Rough figures, taken from calculations and perturbed at random

| Crystal | Symmetry | Case | Theory | Remark | Result |
|---|---|---|---|---|---|
| cubic Y₂O₃ | Ia3̄, cubic | (F_O–V_Y) defect complex | approximate HSE | at or just beyond a band edge in HSE06 | E(4-/2-) - E_VBM 6.07 eV |
| monoclinic HfO₂ | P2₁/c, monoclinic | (C_O–S_O) defect complex | approximate HSE | a level of C_O–S_O may be missing | binding energy E_b (C_O• + S_O× ⇌ (C_O-S_O)•, energy cost of separating the pair) 1.84 eV |
| MgO | Fm-3m | Ti on Mg's site next to interstitial H | approximate HSE | - | E_CBM - E(+/2+) 3.07 eV |
| ordered Hf₀.₅Zr₀.₅O₂ | Pc, monoclinic | (C_O–Ta_Hf) defect complex, atomically ordered alloy | approximate HSE | some electrons of C_O–Ta_Hf(-5) may be the host's own | E(5-/3-) - E_VBM 5.21 eV |
| zinc-blende GaAs | - | (O_As–V_Ga) defect complex | approximate HSE | - | E(-/0) - E_VBM 0.61 eV |
| α-Al2O3 | R-3c | C on Al's site next to Zn on Al's site | approximate HSE | C_Al–Zn_Al(-3) has rearranged away from the named sites; the host may rearrange around C_Al–Zn_Al(-3) | E(3-/2-) - E_VBM 6.24 eV |
| monoclinic ZrO₂ | P2₁/c, monoclinic | (Sc_Zr–Si_Zr) defect complex | approximate HSE | - | binding energy E_b (Sc_Zr′ + Si_Zr× ⇌ (Sc_Zr-Si_Zr)′, energy cost of separating the pair) 0.33 eV |
| rutile GeO₂ | - | (F_O–V_O) defect complex | approximate HSE | - | E(0/+) - E_VBM 3.85 eV |
| diamond cubic Si | Fd-3m | Au on Si's site next to a vacancy of Si | approximate HSE | - | binding energy E_b (Au_Si′ + V_Si× ⇌ (Au_Si-V_Si)′, energy cost of separating the pair) 3.65 eV |
| wurtzite BeO | P6₃mc, hexagonal | Au hopping between interstitial positions, q = -1 | approximate r²SCAN | In r2SCAN a form with the displaced host atom further from the guest, or the host further rearranged, lies up to 0.3 eV below the lowest compact form | ΔE_m for migration in the (0 0 1) plane 1.28 eV |
| alpha-quartz SiO₂ | P3₂21, trigonal | (Sn_Si–Cuᵢ) defect complex | approximate HSE | - | E_CBM - E(+/2+) 6.22 eV |
| hcp Co | P6₃/mmc, hexagonal | Mg–vacancy pair moving on the Co sublattice | approximate r²SCAN | - | migration barrier for 3D diffusion 0.75 eV |
| rutile SnO₂ | P4₂/mnm, tetragonal | Pd hopping between interstitial positions, q = +2 | approximate HSE | - | barrier to migration in the [0 0 1] direction 0.61 eV |
| Ru | P63/mmc | Ag migration by the vacancy mechanism, hcp, on Ru's site, paired with a vacancy of Ru | approximate r²SCAN | - | migration barrier for 3D diffusion 2.51 eV |
| beta-Si₃N₄ | - | (Hf_Si–P_Si) defect complex | approximate HSE | - | binding energy E_b (Hf_Si× + P_Si• ⇌ (Hf_Si-P_Si)•, energy cost of separating the pair) 0.44 eV |
| zinc-blende InP | F-43m | Si on In's site next to Si on In's site | approximate HSE | - | binding energy E_b (Si_In• + Si_In• ⇌ (Si_In-Si_In)••, energy cost of separating the pair) -0.47 eV |
| wurtzite GaN | - | (Be_Ga–Cd_Ga) defect complex | approximate HSE | - | binding energy E_b (Fermi energy at the conduction band edge, energy cost of separating the pair) -0.34 eV |
| BN | F4̄3m, cubic | (Mg_B–Si_B) defect complex | approximate HSE | - | E(0/+) - E_VBM 0.06 eV |
| anatase TiO₂ | - | (Al_Ti–V_O) defect complex | approximate HSE | - | binding energy E_b (Al_Ti× + V_O•• ⇌ (Al_Ti-V_O)••, energy cost of separating the pair) -0.09 eV |
| C | Fd3̄m, cubic | (Al_C–O_C) defect complex | approximate HSE | Al_C–O_C(-3) may not be converged; at or just beyond a band edge in HSE06 | E(3-/2-) - E_VBM 5.56 eV |
| beta-Ga₂O₃ | C2/m, monoclinic | (Be_Ga–F_O) defect complex | approximate HSE | - | binding energy E_b (neutral defects, energy cost of separating the pair) 4.14 eV |
| 4H-SiC | P6₃mc, hexagonal | (Be_Si–S_C) defect complex | approximate HSE | - | binding energy E_b (Be_Si′′ + S_C•• ⇌ (Be_Si-S_C)×, energy cost of separating the pair) 3.69 eV |
| diamond-cubic Ge | Fd3̄m, cubic | (As_Ge–Sb_Ge) defect complex | approximate HSE | - | binding energy E_b (neutral defects, energy cost of separating the pair) -0.44 eV |
| wurtzite AlN | - | (Ga_Al–Zn_Al) defect complex | approximate HSE | - | binding energy E_b (Ga_Al× + Zn_Al• ⇌ (Ga_Al-Zn_Al)•, energy cost of separating the pair) 0.39 eV |
| zircon-type HfSiO₄ | - | (La_Hf–Si_Hf) defect complex | approximate HSE | - | E(2-/-) - E_VBM 5.37 eV |
| bixbyite In₂O₃ | Ia3̄, cubic | V_In | approximate HSE | - | E_CBM - E(3-/0) 0.8 eV |
| zinc-blende ZnS | F4̄3m, cubic | W hopping between interstitial positions, q = 0 | approximate r²SCAN | The program warned of excitonic_instability at the lowest form or on the highest hop, so an electronic state may not be the lowest; At the highest saddle the closed shell isn't the lowest electronic state; If the spin changes on the way, to 4 unpaired electrons, the barrier in r2SCAN could be as low as 0.61 eV; If the spin changes on the way, to 4 unpaired electrons, the barrier in HSE06 could be as low as 0.64 eV; If the spin changes on the way, to 2 unpaired electrons, the barrier in r2SCAN in the smaller cell could be as low as 0.98 eV | migration barrier for 3D diffusion 1.12 eV |
| WC-type TaN | P6̄m2, hexagonal | Au–vacancy pair moving on the Ta sublattice | approximate r²SCAN | - | ΔE_m for migration in the (0 0 1) plane 3.11 eV |
| ZnGaInO₄ | P2/m, monoclinic | (Sn_Ga–V_O) defect complex, atomically ordered alloy | approximate HSE | - | binding energy E_b (Sn_Ga• + V_O•• ⇌ (Sn_Ga-V_O)•••, energy cost of separating the pair) -1.67 eV |
| hexagonal La2O3 | P-3m1 | Ge on La's site next to Ge on La's site | approximate HSE | - | binding energy E_b (Ge_La• + Ge_La• ⇌ (Ge_La-Ge_La)••, energy cost of separating the pair) -0.01 eV |
| zinc-blende AlAs | F-43m | Be on Al's site next to a vacancy of Al | approximate HSE | Be_Al–v_Al can rearrange into a lower defect; v_Al can rearrange into a lower defect | binding energy E_b (Be_Al′ + V_Al′′′ ⇌ (Be_Al-V_Al)′′′′, energy cost of separating the pair) -1.14 eV |